Surrogate-model predictions

ML-predicted r2SCAN+rVV10 predicts that the orthorhombic RuAs₂(010)/chalcopyrite CuAlTe₂(103) interface has a work of separation of 1 J m⁻².
ML-predicted r2SCAN+rVV10 predicts that the columbite CaNb₂O₆(100)/spinel Mg₂GeO₄(111) interface has a work of separation of 2.4 J m⁻².
ML-predicted r2SCAN+rVV10 predicts that the cubic SrTl(111)/cubic Ge(110) interface (remark: this method failed a lab check: work of separation) has a work of separation of 1.6 J m⁻².
ML-predicted r2SCAN+rVV10 predicts that NiAl(110) on Ti-ended PbTiO3(100) (tetragonal perovskite structure) (remark: this method failed a lab check: a work of adhesion's change between two substrates) has a work of separation of 1.6 J m⁻².
ML-predicted r2SCAN+rVV10 predicts that the cubic ScPt(111)/hexagonal Nb₅N₆(0001) interface has a work of separation of 3.3 J m⁻².
ML-predicted r2SCAN+rVV10 gives the bcc Li(100)/tetragonal YB₄(001) interface a work of separation of 3.2 J m⁻².
ML-predicted r2SCAN+rVV10 gives C2/m CuAl(11-2) on P4/mmm BaNb4O6(100) a work of separation of 2.2 J m⁻².
ML-predicted r2SCAN+rVV10 gives the tetragonal Co₂B(101)/monoclinic CuAl(10-1) interface a work of separation of 4 J m⁻².
ML-predicted r2SCAN+rVV10 predicts that the orthorhombic Ni₃B(010)/tetragonal AgGaS₂(101) interface (remark: this method failed a lab check: work of separation) has a work of separation of 2.5 J m⁻².
ML-predicted r2SCAN+rVV10 predicts that NiSi(011) covered by Pb(111) (remark: this method has passed no lab check, and failed one on pairs that react) has a work of separation of 1.5 J m⁻².
ML-predicted r2SCAN+rVV10 gives the tetragonal Nb₅Se₄(100)/rhombohedral GaF₃(01-12) interface (remark: this method failed a lab check: work of separation) a work of separation of 0.6 J m⁻².
ML-predicted r2SCAN+rVV10 gives the fcc Rh(100)/TaN(10-10) (P-6m2) interface a work of separation of 3.2 J m⁻².